Surrogate-model predictions

Within ML-estimated HSE06, an Ag_Hf substitution paired with Ta replacing a Hf atom in HfO2 (Pca21) (remark: shallow levels aren't counted) is found to have a -2/-3 ionization level above the VBM of 5.2 eV.
Within ML-r2SCAN, S migration by the interstitial mechanism in Al2O3 (R-3c) (corundum, charge 0) is found to have a kinetic barrier to long-range diffusion of 1.46 eV.
The Si monovacancy as a nearest neighbour of an extra Cl atom between lattice sites in 3C-SiC was studied in estimated HSE06, where its pair binding energy (v_Si(-1) + Cl_i(+1) → v_Si–Cl_i(0)) equals 3.9 eV.
Within surrogate HSE06, migration of interstitial Br in Si (Fd-3m) (diamond-cubic, charge -1) is found to have a migration enthalpy of 1.13 eV.